Output of a DFT surrogate for materials that may not exist.

With ML-r2SCAN+rVV10, we obtain for AgCa2I7Br8 (space group P-4n2) an effective mass of electrons of 0.95 m₀. With ML-r2SCAN+U, we obtain for the barium cobalt tin oxide Ba6Co3Sn5O21 (space group P-4m2) an effective mass of electrons of 7.7 m₀. Calculations on AgCuVO4 (space group I-4) with ML-r2SCAN yield an effective mass of electrons of 6.3 m₀. With ML-r2SCAN, we obtain for PdRuF5 (space group C2/c) an effective mass of electrons of 7.1 m₀. Calculations on C4H5N3BrCl (space group P-1) with ML-r2SCAN+rVV10 yield an effective mass of electrons of 4.5 m₀. With ML-r2SCAN+rVV10, we obtain for the potassium aluminum selenide KAlSe2 (space group C2/c) an effective mass of electrons of 0.271 m₀. Calculations on MoNpYO5F2 (space group P21/c) with ML-r2SCAN yield an effective mass of electrons of 4.9 m₀. Calculations on the cesium cobalt scandium sulfide CsCoScS3 (space group Cmcm) with ML-r2SCAN+rVV10 yield an effective mass of electrons of 2.19 m₀.